Estimated by a model fitted to DFT

Within estimated r²SCAN+rVV10, P61 In2Se3(10-10) on I-42d AgInS2(110) is found to have a work of separation (WoS) of 0.45 J m-2.
Within estimated r²SCAN+rVV10, tetragonal MoO$_{2}$(101) deposited on cubic La(111) is found to have a work of separation (WoS) of 3.02 J m-2.
P63/mmc K3Sb(0001) on F-43m SiC(111)B was studied in estimated r²SCAN+rVV10, where its work of separation (WoS) equals 1.79 J m-2.
orthorhombic ZrSi(010) deposited on CaCu5-type ThIr$_{5}$(10$\bar{1}$0) was studied in estimated r²SCAN+rVV10, where its work of separation (WoS) equals 4.17 J m-2.
Within estimated r²SCAN+rVV10, Pnnm OsAs2(101) on Pm-3m CsAu(100) is found to have a work of separation (WoS) of 1.08 J m-2.
a film of Mo(110) on HfGeO$_{4}$(001) (scheelite type) was studied in estimated r²SCAN+rVV10 (remark: this method failed a lab check: a work of adhesion's change between two substrates), where its interfacial cleavage energy equals 2.42 J m-2.
Within estimated r²SCAN+rVV10, stannite Ag$_{2}$ZnSnS$_{4}$(001) deposited on hexagonal InN(10$\bar{1}$0) is found to have a work of separation (WoS) of 0.93 J m-2.
cubic AlAs(100) deposited on rhombohedral CuAlO$_{2}$(01$\bar{1}$2) was studied in estimated r²SCAN+rVV10, where its work of separation (WoS) equals 1.12 J m-2.
I4/mmm In(110) on R-3 BaSnF6(10-10) was studied in estimated r²SCAN+rVV10 (remark: this method failed a lab check: work of separation), where its work of separation (WoS) equals 0.25 J m-2.
Cmcm YGe(010) on F-43m GaSb(110) was studied in estimated r²SCAN+rVV10 (remark: this method failed a lab check: work of separation), where its work of separation (WoS) equals 1.33 J m-2.
P42/mnm IrO2(110) on P4/mmm CuAu(001) was studied in estimated r²SCAN+rVV10, where its work of separation (WoS) equals 2.78 J m-2.
antiperovskite Ti$_{3}$AlC(111) deposited on cubic SrS(100) was studied in estimated r²SCAN+rVV10 (remark: this method failed a lab check: work of separation), where its work of separation (WoS) equals 1.05 J m-2.